| Crystal | Symmetry | Theory | Formation energy [eV per atom] |
|---|---|---|---|
| Y2BiAs3O9 | P2_1/c | ML-r2SCAN+rVV10 | -2.3 |
| TiNb4Sb3 | P4mm | ML-r2SCAN | -0.3 |
| NiH6C4O6 | P21/c | ML-r2SCAN+rVV10 | -0.8 |
| SrSbCuTe3 | P2_1/m | ML-r2SCAN+rVV10 | -0.7 |